trigonal CaCd2Sb2(10-11) on an orthorhombic BaAu2P4(001) substrate by ML-r2SCAN+rVV10 (remark: this method failed a lab check) -> work of separation 0.8 J/m²
hexagonal AuSn(10-11) on an orthorhombic Y3GaO6(110) substrate by ML-r2SCAN+rVV10 (remark: this method failed a lab check) -> work of separation 0.9 J/m²
orthorhombic TiGe2(010) on a cubic CdTe(110) substrate by ML-r2SCAN+rVV10 (remark: this method failed a lab check) -> work of separation 0.8 J/m²
cubic Ni3Ge(110) on an orthorhombic LaAsTe(001) substrate by ML-r2SCAN+rVV10 (remark: this method failed a lab check) -> work of separation 2.5 J/m²
Fm-3m Pt(111) on Ia-3 Y2O3(110) by ML-r2SCAN+rVV10 (remark: this method failed a lab check) -> work of separation 1.6 J/m²
fcc Pt(111) on a tetragonal Sr2ZnN2(110) substrate by ML-r2SCAN+rVV10 (remark: this method failed a lab check) -> work of separation 2.1 J/m²
cubic MgAg(111) on an enargite Cu3AsS4(110) substrate by ML-r2SCAN+rVV10 (remark: this method failed a lab check) -> work of separation 1.6 J/m²
cubic Co2MnSi(111) on a body-centered tetragonal In(101) substrate by ML-r2SCAN+rVV10 (remark: this method failed a lab check) -> work of separation 3.0 J/m²